Estimated by a model fitted to DFT

Formula, Case, Theory, Remark, Charge transition level (0/-1) below the conduction band minimum [eV]
m-HfO2, complex of an Al_Hf substitution and interstitial Ni, ML-estimated HSE06, shallow levels aren't counted, 2.05